Estimates, from a fitted model

# ML-estimated band gap [eV]
Pb2.45Sn0.55O4 = 2.53
In0.53Ga0.37Al0.1As0.99P0.01 = 0.96
MnC2(ON)2 = 4.59
CsPb0.31Sn0.69I3 = 1.30
GeC2N4 = 4.56
Rb2PdSe2 = 1.52
Ca3CuNb2O9 = 2.56
PbS0.85O0.15 = 0.72
AsS4SrTl = 2.24
Cd4SiS5.2Te0.8 = 2.58
Sr2Ni0.77Ba0.23TeS6 = 1.56
BaLiCl3 = 7.90
BiCCuS = 1.25
Ba3Sm6BeHg5Te18 = 1.01
Ca3CdO4 = 4.29
GaSe0.64S0.36 = 2.25
ZnCd3(SCl2)2 = 3.27
Ho0.98Pr0.02Ni0.92Sb (F-43m) = 0.14
MgFeSe2ClO6 = 2.59
Hg3PCl3 = 2.87
CaMoS4 = 2.03
LiAlAg5S6F9 = 2.68
Bi0.01Te0.003Pb0.991Se0.999 = 0.21
Sr3Pr2(TaS4)4 = 1.45
SrCa3Nb2O9 = 4.06
GdMn0.4Co0.6O3 = 1.37
Sm2BeS4 = 2.65
Y3In4Ag9Te15 = 0.83
K2SnI1.68Cl4.32 = 2.47
CaNiSO = 1.25
KBi3(ClO2)2 = 3.18
Cs2NaVBr6 = 2.18